Machine-learning estimates, not calculations

When Sr on Zr's site next to interstitial Li in monoclinic ZrO2 [P21/c] is calculated with ML-estimated hybrid DFT (HSE06), the binding energy of the complex (energy cost of separating the pair) for (Sr_Zr–Li_i)^+ from Sr_Zr^0 + Li_i^+ is 0.34 eV.
We ran estimated DFT (r2SCAN) on scandium hopping between interstitial positions in polar orthorhombic HfO2 (3+ charge state) and found that its migration barrier is 2.38 eV.
We ran surrogate hybrid DFT (HSE06) on the (V_N + Na_Al) complex in AlN and found that its binding energy of the complex (energy cost of separating the pair) for (Na_Al–V_N)^2- from Na_Al^2- + V_N^0 is 1.39 eV.
We ran ML-estimated hybrid DFT (HSE06) on vanadium in an interstitial position neighboring carbon on the gallium site in GaN and found that its binding energy of the complex (energy cost of separating the pair) for Fermi energy at mid-gap is 1.21 eV.
When the (W_Ga + Be_Ga) complex in GaAs is calculated with ML-predicted hybrid DFT (HSE06), the binding energy of the complex (energy cost of separating the pair) for (Be_Ga–W_Ga)^0 from Be_Ga^- + W_Ga^+ is 0.3 eV.
We ran ML-predicted hybrid DFT (HSE06) on the (O_i + Be_Ga) complex in β-Ga2O3 [C2/m, No. 12] (remark: shallow levels aren't counted) and found that its E(-/0) - E_VBM is 2.22 eV.
We ran ML-estimated hybrid DFT (HSE06) on Br on O's site next to Sb on Ge's site in rutile GeO2 [P42/mnm] and found that its binding energy of the complex (energy cost of separating the pair) for (Br_O–Sb_Ge)^0 from Br_O^+ + Sb_Ge^+ + 2 e⁻ is -0.62 eV.
When interstitial N next to interstitial Na in diamond cubic Si [Fd-3m] is calculated with surrogate hybrid DFT (HSE06), the binding energy of the complex (energy cost of separating the pair) for Fermi energy at the conduction band edge is 1.2 eV.
We ran ML-predicted hybrid DFT (HSE06) on vacancy-mediated selenium diffusion on the oxygen sublattice in anatase TiO2 (neutral charge state) and found that its migration barrier is 2.88 eV.
We ran estimated hybrid DFT (HSE06) on the (H_i + Cr_i) complex in HfZrO4 [Pc, No. 7] (atomically ordered alloy) and found that its binding energy of the complex (energy cost of separating the pair) for (Cr_i–H_i)^- from Cr_i^0 + H_i^- is 0.5 eV.
When the (V_Si + Sn_Si) complex in sinoite (Si2N2O) is calculated with ML-hybrid DFT (HSE06), the binding energy of the complex (energy cost of separating the pair) for (Sn_Si–V_Si)^2- from Sn_Si^0 + V_Si^2- is 1.02 eV.
When vacancy-mediated selenium diffusion on the tellurium sublattice in CdTe (2+ charge state) is calculated with estimated DFT (r2SCAN), the migration barrier is 1.43 eV.
When the (Sc_C + P_C) complex in 4H-SiC is calculated with ML-hybrid DFT (HSE06), the binding energy of the complex (energy cost of separating the pair) for Fermi energy at the valence band edge is -0.5 eV.
When the (C_i + P_La) complex in hexagonal La2O3 [P-3m1, No. 164] is calculated with ML-predicted hybrid DFT (HSE06) (remark: shallow levels aren't counted), the E(2+/4+) - E_VBM is 2.84 eV.
When the (Mg_Hf + F_O) complex in HfSiO4 [I41/amd, No. 141] is calculated with estimated hybrid DFT (HSE06), the binding energy of the complex (energy cost of separating the pair) for (F_O–Mg_Hf)^- from F_O^+ + Mg_Hf^2- is 1.37 eV.
We ran estimated hybrid DFT (HSE06) on the (Ni_i + Si_In) complex in InP (remark: shallow levels aren't counted) and found that its E(+/2+) - E_VBM is 0.03 eV.
When the (Ni_i + Zn_Sr) complex in tetragonal SrTiO3 [I4/mcm, No. 140] is calculated with surrogate hybrid DFT (HSE06) (remark: shallow levels aren't counted), the E_CBM - E(2-/0) is 0.09 eV.
When the (Y_Mg + Mn_Mg) complex in MgO is calculated with surrogate hybrid DFT (HSE06), the binding energy of the complex (energy cost of separating the pair) for neutral pair from neutral constituents is 1.37 eV.
When bromine hopping between interstitial positions in zinc-blende BN (1- charge state) is calculated with surrogate hybrid DFT (HSE06), the migration barrier is 2.62 eV.
When the (Pd_C + As_C) complex in diamond (C) is calculated with ML-estimated hybrid DFT (HSE06), the binding energy of the complex (energy cost of separating the pair) for (As_C–Pd_C)^- from As_C^+ + Pd_C^2- is 3.2 eV.
We ran ML-estimated DFT (r2SCAN) on molybdenum hopping between interstitial positions in tetragonal SnO (3+ charge state) and found that its migration barrier is 1.16 eV.
We ran ML-estimated hybrid DFT (HSE06) on Mo on Sc's site next to S on O's site in cubic Sc2O3 [Ia-3] and found that its binding energy of the complex (energy cost of separating the pair) for (Mo_Sc–S_O)^3- from Mo_Sc^2- + S_O^- is 1.18 eV.
We ran surrogate hybrid DFT (HSE06) on Fe on Al's site next to Ge on Al's site in α-Al2O3 [R-3c] (remark: shallow levels aren't counted) and found that its E(+/2+) - E_VBM is 0.65 eV.
We ran ML-hybrid DFT (HSE06) on the (V_Te + Ti_Zn) complex in ZnTe and found that its binding energy of the complex (energy cost of separating the pair) for (Ti_Zn–V_Te)^3+ from Ti_Zn^+ + V_Te^2+ is -0.4 eV.
When the (S_N + In_Si) complex in β-Si3N4 [P63/m, No. 176] is calculated with ML-predicted hybrid DFT (HSE06), the binding energy of the complex (energy cost of separating the pair) for Fermi energy at the valence band edge is 0.64 eV.
When copper hopping between interstitial positions in Ge (2+ charge state) is calculated with ML-hybrid DFT (HSE06), the migration barrier is 0.21 eV.
When a vacancy of O next to interstitial F in alpha-quartz SiO2 [P3221] is calculated with ML-hybrid DFT (HSE06), the binding energy of the complex (energy cost of separating the pair) for (V_O–F_i)^+ from V_O^2+ + F_i^- is 4.79 eV.
When cobalt hopping between interstitial positions in rhombohedral LiTaO3 (neutral charge state) is calculated with estimated hybrid DFT (HSE06), the migration barrier is 0.81 eV.
When Lu migration by the vacancy mechanism in NiSi [Pnma] (orthorhombic, on Si's site, paired with a vacancy of Si) is calculated with ML-estimated DFT (r2SCAN), the migration barrier is 2.12 eV.